Estimates from a network trained on simulations.

ML-r2SCAN predicts that orthorhombic perovskite SrPuO₃ has a CBM effective mass of 4.5 m_0.